Machine-learning estimates, not calculations

crystal  space group  system  method  remark  result
monoclinic HfO2  P21/c  nearest-neighbour pair of As substituting for O and Sc occupying one Hf site  ML-HSE06  shallow levels aren't counted  transition level above valence band (0/-2) 2.78 eV
zinc-blende InP  F-43m  substitutional chlorine on the phosphorus sublattice paired with tantalum in place of one indium atom  surrogate HSE06  shallow levels aren't counted  thermodynamic +3/+2 level above the valence band 0.09 eV